Estimates, from a fitted model

# ML-estimated specific electrical resistance [μΩ cm]; ML-estimated Debye θ [K]; ML-estimated bulk modulus [GPa]
orthorhombic EuGe₀.₂₅Pd₃Si₁.₇₅ (space group #74) is 79 258 120
Ti2CrB2 is 28.1 814 220
Mo₆DyS₈ is 283 338 100
Zr₂PSe₂ is 97 262 48
Pd₃Ge is 68 297 180
Sn₂Cd₂Pr is 47.6 194 55
GeRu₃ is 63 403 260
ordered Sr₀.₇₅Ca₀.₂₅Ni₂P₂ is 36.4 367 90
Ni₆Cu₁₂Tm is 11.0 362 150
Ir₃YC is 62 315 250
SmNi2B2C is 39.3 465 180
GaLiSr₂Ge₂ is 94 292 46
As0.05Sb0.95 is 65 208 40
Nb₂Sc₉O₈ is 82 564 150
Sr₃B is 62 159 17
Os₃Sr₂O₉ is 354 332 140